Values estimated by a neural network for possibly hypothetical materials (not calculations)

With ML-r²SCAN, we obtain for Fe3Ca on amorphous SiO2 (remark: a learned potential made the glass) a rigid work of separation of 2.14 J/m2. Calculations on the (023) face of Au2 Ca1 Ge1 (space group Cmcm, no. 63) with ML-GGA-PBEsol yield a surface energy per unit area of 0.82 J/m2.